Formula	Method	Remark	Formation energy [eV/atom]
amorphous Ta2O5-doped GeO2 (24.2 mol% Ta2O5)	ML-r2SCAN+rVV10	a learned potential made the glass	-2.27
amorphous Ti51Ta28Si21	ML-r2SCAN	a learned potential made the glass	-0.24
amorphous Al2O3-GeO2-Ta2O5 (38.7 mol% GeO2 and 9.7 mol% Ta2O5, balance Al2O3)	ML-r2SCAN+rVV10	a learned potential made the glass	-2.79
amorphous Co51Ti22Nb14Y13	ML-r2SCAN	a learned potential made the glass	-0.01
amorphous Sr0.78Y0.17Mg0.05O0.37N0.47	ML-r2SCAN+rVV10	a learned potential made the glass	-1.80
amorphous TiO2-Ta2O5-Nb2O5-ZrO2 (12.8 mol% Ta2O5, 9.1 mol% Nb2O5 and 6.1 mol% ZrO2, balance TiO2)	ML-r2SCAN+rVV10	a learned potential made the glass	-3.18
amorphous Ta2O5-doped ZrO2 (13 mol% Ta2O5)	ML-r2SCAN+rVV10	a learned potential made the glass	-3.51
amorphous O55Si45 (2.982 g/cm3)	ML-r2SCAN+rVV10	a learned potential made the glass	-1.73
amorphous SiO2-CaO-Al2O3 (31.5 mol% CaO and 12.4 mol% Al2O3, balance SiO2)	ML-r2SCAN+rVV10	a learned potential made the glass	-3.17
amorphous Hf87Si9Al4 oxide	ML-r2SCAN+rVV10	a learned potential made the glass	-3.64
amorphous Ge38Se34Sb28	ML-r2SCAN+rVV10	a learned potential made the glass	-0.02
amorphous Ta2O5-doped SiO2 (7 mol% Ta2O5)	ML-r2SCAN+rVV10	a learned potential made the glass	-2.98
amorphous B0.55Zr0.45O0.83N0.6	ML-r2SCAN+rVV10	a learned potential made the glass	-2.24
amorphous In62H29O9 (1.896 g/cm3)	ML-r2SCAN+rVV10	a learned potential made the glass	-0.18
amorphous Si0.7N0.02H0.28 (2.150 g/cm3)	ML-r2SCAN+rVV10	a learned potential made the glass	0.19
amorphous TiO2-ZnO-SiO2 (39 mol% ZnO and 19 mol% SiO2, balance TiO2)	ML-r2SCAN+rVV10	a learned potential made the glass	-2.71